Surrogate-model predictions

crystal, method, remark, work of interfacial separation [J/m²]
Bi(0001)/CaF2(110) interface, ML-r2SCAN+rVV10, this method failed a lab check: work of separation, 0.26
YMg(111)/InSe(0001) (P-6m2) interface, ML-r2SCAN+rVV10, this method failed a lab check: work of separation, 2.25
Cmcm TaB(001) on Fm-3m CaF2(111), ML-r2SCAN+rVV10, this method failed a lab check: work of separation, 0.88
NaO(0001)/WS2(0001) interface, ML-r2SCAN+rVV10, -, 0.37
Mo3Si(100)/Cu2CdSnS4(001) interface, ML-r2SCAN+rVV10, this method failed a lab check: work of separation, 2.33
I4mm BaSrTi2O6(100) [perovskite (110)] on R-3m NaInS2(10-14), ML-r2SCAN+rVV10, -, 0.64
Ni3Se2(10-11)/LiO(10-10) interface, ML-r2SCAN+rVV10, this method failed a lab check: work of separation, 0.32
Er(10-11)/Al(110) interface, ML-r2SCAN+rVV10, -, 2.64
Gd3BiO3(20-1)/MgBr2(0001) interface, ML-r2SCAN+rVV10, -, 0.34
HfN(100)/MnPd(001) interface, ML-r2SCAN+rVV10, -, 2.65
V3B2(201)/KLaTe2(10-14) interface, ML-r2SCAN+rVV10, this method failed a lab check: work of separation, 1.32
Im-3m K(110) on Fd-3m PrPt2(110), ML-r2SCAN+rVV10, -, 1.17